Machine-learning estimates, not calculations

## polar orthorhombic HfO2, Li substituting for Hf immediately neighbouring the F_i defect
estimated HSE06 results
remark: shallow levels aren't counted
0/-1 level relative to the VBM: 1.26 eV